Within ML-DD-RSH-CAM with spin-orbit coupling, monoclinic MnFe₁₅P₆₄ (C2) is found to have an estimated bandgap of 1.00 eV.
Within ML-r²SCAN, triclinic Gd₃AlO₆ (P-1) is found to have a clamped-ion permittivity ε∞ computed with the r2SCAN functional of 3.86.
Within ML-r²SCAN, SnC6P2H18Cl4 (R3) is found to have an effective mass of holes of 4.0 m_0.
Ge₈Si₁₉S₄₆Te₂₇ glass was studied in ML-HSE06 (remark: a learned potential made the glass), where its estimated Eg (without band tails) equals 2.20 eV.
BaBi2O5 (Cmcm) was studied in ML-r²SCAN, where its formation energy from the elements equals -1.56 eV atom⁻¹.
Within ML-r²SCAN, tetragonal Mn₂Ni₄BiGa (P4mm) is found to have a formation energy from the elements of -0.16 eV atom⁻¹.
Ga₂₇Si₅Se₅₈S₁₀ glass was studied in an ML model of a learned potential, where its density ρ equals 4.09 g/cm3.
trigonal Ba₃Ta₂Sn₂Ir₂O₁₅ (P3) was studied in ML-r²SCANh, where its static dielectric constant ε0 equals 15.7.
rhombohedral Li₁₂MnO₇ (R-3m) was studied in ML-r²SCAN+U (remark: without LO-TO splitting), where its highest phonon wavenumber at q = 0 (without LO–TO splitting) equals 676 cm⁻¹.
Within ML-r²SCAN with HSE06 band edges, P_N in trigonal SrSi₆N₈ (P3) (in the growth that favours it most) (remark: further charges may be stable) is found to have a formation energy with the Fermi level at midgap of 1.93 eV.
Within ML-r²SCAN with HSE06 band edges, the Ta₃B₄/6H-SiC(000-1) metal-semiconductor junction (remark: this method failed a lab check) is found to have an n-type barrier height of 0.68 eV.
amorphous Ge31Si43Te26 was studied in ML-r²SCAN with HSE06's shift (remark: a learned potential made the glass; this method failed a lab check), where its estimated E_Tauc equals 0.68 eV.